# Neural-network predictions for known or invented materials (not calculations)

compound & symmetry & system & method & remark & result \\
\hline
fcc Ru & - & titanium dissolved at low concentration & ML-DFT-r2SCAN & - & solution energy referenced to the solute's elemental chemical potential -1.47 eV \\
LaIn$_3$Sn$_4$BiP & P3m1 & - & ML-DFT-r2SCAN & without LO-TO splitting & highest Γ-point phonon frequency 257 cm-1 \\